Surrogate-model predictions for possibly hypothetical materials (not simulated directly)

We ran ML-r²SCAN with HSE06 band edges on La₅Si₃ on AlGaN₂(101̄0) (remark: this method failed a lab check) and found that its p-type SBH is 2.52 eV.

We ran ML-r²SCAN with HSE06 band edges on NbGe₂ on AlN(101̄0) (remark: this method failed a lab check) and found that its p-type SBH is 3.17 eV.

When ZrH on Si(110) is calculated with ML-r²SCAN with HSE06 band edges (remark: this method failed a lab check), the p-type SBH is 0.77 eV.

We ran ML-r²SCAN with HSE06 band edges on Pt2Ge on 3C-SiC(001) (remark: this method failed a lab check) and found that its p-type SBH is 1.51 eV.

We ran ML-r²SCAN with HSE06 band edges on Zr₃In on ZnSe(110) (remark: this method failed a lab check) and found that its p-type SBH is 1.68 eV.

When Er₅Si₃ on Si(110), with As segregation is calculated with ML-r²SCAN with HSE06 band edges (remark: this method failed a lab check; 4f levels left out), the p-type SBH is 0.81 eV.

We ran ML-r²SCAN with HSE06 band edges on Hf2Cu on AlAs(110) (remark: this method failed a lab check) and found that its p-type SBH is 1.39 eV.

We ran ML-r²SCAN with HSE06 band edges on AuCu on AlGaN₂(0001̄) (remark: this method failed a lab check) and found that its p-type SBH is 1.22 eV.

We ran ML-r²SCAN with HSE06 band edges on ZrZn₂ on Si(001), with Te segregation (remark: this method failed a lab check) and found that its p-type SBH is 0.87 eV.

We ran ML-r²SCAN with HSE06 band edges on ScPd₂Ga on In₂AsP(001) (remark: this method failed a lab check) and found that its p-type SBH is 0.96 eV.

When Ni3B on Ge(111) is calculated with ML-r²SCAN with HSE06 band edges (remark: this method failed a lab check), the p-type SBH is 0.03 eV.

We ran ML-r²SCAN with HSE06 band edges on RhGe on GaN(0001̄) (remark: this method failed a lab check) and found that its p-type SBH is 2.01 eV.

When RuZn3 on 6H-SiC(0001) is calculated with ML-r²SCAN with HSE06 band edges (remark: this method failed a lab check), the p-type SBH is 1.74 eV.

When Cu3Se2 on Si(111), with segregated O is calculated with ML-r²SCAN with HSE06 band edges (remark: this method failed a lab check), the p-type SBH is 0.56 eV.

We ran ML-r²SCAN with HSE06 band edges on MgEr on ZnO(0001) (remark: this method failed a lab check; 4f levels left out) and found that its p-type SBH is 2.79 eV.

When ZrNi₂Ga on Si(110) is calculated with ML-r²SCAN with HSE06 band edges (remark: this method failed a lab check), the p-type SBH is 0.71 eV.